Rough figures, taken from calculations and perturbed at random.

Result for an interstitial hydrogen atom next to hafnium replacing aluminum in AlN (remark: at or just beyond a band edge in HSE06), approximate hybrid DFT (HSE06) level, (1-/2-) double acceptor level above the valence band: about 5.96 eV.
The conduction band offset of Al0.9375Ga0.0625As with respect to Al0.5Ga0.5P for an AlxGa1−xP (x = 0.5)/AlxGa1−xAs (x = 0.9375) heterostructure, (001) orientation, at the in-plane lattice constant of GaAs0.1875P0.8125, according to approximate HSE06 + spin-orbit coupling, is about -0.1 eV.
Result for a PdS2/HfS2 van der Waals heterostructure, approximate r2SCAN+rVV10 with HSE06 band edges level, conduction band offset of PdS2 with respect to HfS2: about 1.27 eV.
Approximate hybrid DFT (HSE06) (2+/1+) double donor level below the conduction band for La on Ca's site next to O on F's site in CaF2 (Fm-3m) (remark: the host may rearrange around La_Ca–O_F(+2)): about 8.2 eV.
The approximate hybrid DFT (HSE06) segregation energy from bulk Si0.75Ge0.25 for In substituting for Ge or Si at the Si/Si0.75Ge0.25(001) interface (1.66×10¹⁴ atoms/cm²) (remark: the alloy is an ordered stand-in) is -0.04 eV.
Note on CuInS2(110) with a VIr3(110) overlayer (remark: this method failed a lab check: work of separation): interface separation energy with approximate r2SCAN+rVV10 is 3.26 J m-2.
Entry for In for Si in plane 1 (site 2, with 1 Ti, 1 Ge and 3 Si as neighbours) at a contact of amorphous Ti0.50(Si,Ge)0.50 on Si0.5Ge0.5, wide sample 9: approximate r2SCAN (VASP, relaxed) segregation energy E_seg from the bulk = about -1.04 eV.
With the approximate DFT (r2SCAN) functional, the energy change on moving the impurity from the main interface site to the Ge site in the second atomic layer of Si0.5Ge0.5 for substitutional Al on Ge or Si sites at the Si0.5Ge0.5/Si(110) interface (1.19×10¹⁴ atoms/cm²) (remark: the alloy is an ordered stand-in) works out to -0.01 eV.
Here the metastable (0/1-) acceptor level above the valence band for interstitial Na in alpha-quartz SiO2 (P3221) (remark: the host may rearrange around Na_i(-1)) is given by approximate hybrid DFT (HSE06) as about 6.12 eV.
The predicted solute–vacancy binding energy E_b (E_b > 0 for attraction) for migration of the Pd_Ni–v_Ni pair in Ni, using approximate DFT (r2SCAN), is about 0.08 eV.
The conduction band offset of Ag2ZnSnS4 with respect to WS2 obtained with approximate r2SCAN+rVV10 with HSE06 band edges for Ag2ZnSnS4(001) on a WS2(0001) substrate is about 0.47 eV.
Approximate DFT (r2SCAN) predicts the diffusion activation energy Q for migration of the Cr_Rh–v_Rh pair in Rh to be about 3.8 eV.
This section concerns a film of crystalline Nb3MoN4 on a-HfO2 (remark: a learned potential made the glass), whose rigid work of separation in approximate DFT (r2SCAN) is about 2.2 J m-2.
